Properties predicted by machine learning for possibly hypothetical materials.

[ML-DFT (r2SCAN)] STO (space group Pnma), (011) surface: ionization energy = 5.93 eV